Surrogate-model predictions for known or invented materials.

## Ho$_2$NiSi$_3$ (Fmmm), (010) facet
an ML model of the study of adsorption in HSE06+D4 (starting from r2SCAN's structures) results
adsorption energy E$_{ads}$ of CH$_3$ calculated using HSE06 with the D4 dispersion correction: -0.3 eV

## Hf3SnO8 (P-1)
ML-DFT-r2SCAN results
static dielectric constant κ: 18

## Hf-terminated SrHfO$_3$(010) with a Sn(100) overlayer
ML-r2SCAN+rVV10 results
remark: this method failed a lab check
W$_{sep}$: 0.7 J/m^2

## ZrOS (P4/nmm)
ML-DFT-r2SCAN results
isotope-pure κ$_{ph}$ at T = 300 K, averaged over directions (BTE, r2SCAN): 16 W/(m K)